{"formula": "ordered Sn2.5Ge2.5Se6", "sg": "C2", "xc": "ML-r2SCAN+D4", "estimated E_gap [eV]": 0.58}
{"formula": "Ti2Ni2Ga3", "sg": "Cmcm", "xc": "ML-DFT (r2SCAN)", "estimated E_gap [eV]": 0.00}
{"formula": "Co2Ni3In", "sg": "P21/m", "xc": "ML-DFT (r2SCAN)", "estimated E_gap [eV]": 0.00}
{"formula": "Ca6Ag3N2", "sg": "P6/mmm", "xc": "ML-DFT (r2SCAN)", "estimated E_gap [eV]": 0.00}
{"formula": "BaSiN", "sg": "P4/nmm", "xc": "ML-r2SCAN+rVV10", "estimated E_gap [eV]": 0.00}
{"formula": "BaZn2ReAuO7", "sg": "Pca21", "xc": "ML-DFT (r2SCAN)", "estimated E_gap [eV]": 1.76}
{"formula": "Ni2AgSi4", "sg": "R-3m", "xc": "ML-DFT (r2SCAN)", "estimated E_gap [eV]": 0.00}
{"formula": "Cr2CoCu12NiAg2", "sg": "F-43m", "xc": "ML-DFT (r2SCAN)", "estimated E_gap [eV]": 0.00}
{"formula": "CsN", "sg": "C2/m", "xc": "ML-r2SCAN+rVV10", "estimated E_gap [eV]": 0.00}
{"formula": "BaWO4", "sg": "C2/m", "xc": "ML-DFT (r2SCAN)", "estimated E_gap [eV]": 4.91}
{"formula": "Tb2NiGa", "sg": "Amm2", "xc": "ML-DFT (r2SCAN)", "remark": "4f levels left out", "estimated E_gap [eV]": 0.00}
{"formula": "YScTe3", "sg": "C2/c", "xc": "ML-r2SCAN+rVV10", "estimated E_gap [eV]": 0.67}